RuAl(110) on top of BAs(110) (zinc blende type) / ML-r²SCAN+rVV10 with HSE06 band edges / n-type Schottky barrier height 1.45 eV
Tl/GaP(110) stack / ML-r²SCAN with HSE06 band edges (remark: this method failed a lab check) / n-type Schottky barrier height 1.40 eV
monoclinic C12H14CoN4O6S2 (space group P21/c), neutral Vac_C center, C-rich / ML-DFT (r2SCAN) / formation energy 0.40 eV
monolayer MoTe2 on Tl(10-10) / ML-r²SCAN+rVV10 with HSE06 band edges (remark: this method failed a lab check) / n-type Schottky barrier height 0.37 eV
orthorhombic copper cobalt sulfide (Cu2CoS4) (space group Immm) / ML-r²SCAN+U / formation enthalpy -0.27 eV atom⁻¹
Al2Te2S (space group Cmc21) / ML-optB88-vdW / formation enthalpy -0.64 eV atom⁻¹
orthorhombic manganese oxide (Mn3O4) (space group Cmcm) / ML-r²SCAN+U (remark: without LO-TO splitting) / highest-frequency Γ mode without LO–TO splitting 619 cm-1
cubic Y2Sc2Ti2GaAg2 (space group Fm-3m) / ML-DFT (r2SCAN) / bulk modulus 77 GPa
Pnnm CrB4(001) on R-3m LaCuO2(01-12) / ML-r²SCAN+rVV10 with HSE06 band edges (remark: this method failed a lab check) / n-type Schottky barrier height 1.54 eV
a-Si0.37Zn0.27Ti0.25Al0.11O1.68 / ML-r²SCAN+rVV10 (remark: a learned potential made the glass) / mass density (ρ) 3.42 g cm⁻³
Os(0001)–1L phosphorene interface / ML-r²SCAN+rVV10 / unrelaxed work of adhesion 3.72 J m-2
P63/mmc MoTe2(0001) on F-43m ZnS(110) / ML-r²SCAN+rVV10 with HSE06 band edges / VBO (MoTe2 − ZnS) 1.60 eV
a-As0.45S0.25Sb0.13Ga0.12Se0.05 / an ML model of a learned potential / mass density (ρ) 4.44 g cm⁻³
Zr2Ni/H-terminated diamond(111) stack / ML-r²SCAN with HSE06 band edges (remark: this method failed a lab check) / n-type Schottky barrier height 4.10 eV
amorphous Ge37Ta40Se23 / ML-r²SCAN+rVV10 (remark: a learned potential made the glass) / Young's modulus (Y) 88 GPa
orthorhombic LaGeS3 (space group P212121) / ML-r²SCAN+rVV10 / formation enthalpy -1.46 eV atom⁻¹